Estimates for ideal, clean interfaces

AuSn (0001) [P63/mmc] covered by Pt2Te3 (0001) [R-3m] by estimated r2SCAN+rVV10 -> work of separation 0.9 J/m²
Pb (111) bonded to In2O3 (110) (bixbyite type) by estimated r2SCAN+rVV10 (remark: this method failed a lab check: a work of adhesion's change between two substrates) -> work of separation 1.1 J/m²
BaMoO4 (101) [I41/a] covered by BaGeO3 (001) [P212121] by estimated r2SCAN+rVV10 -> work of separation 0.6 J/m²
SrTiO3 (100) [Pm-3m] covered by Ru5Si3 (100) [Pbam] by estimated r2SCAN+rVV10 (remark: this method failed a lab check: work of separation) -> work of separation 1.9 J/m²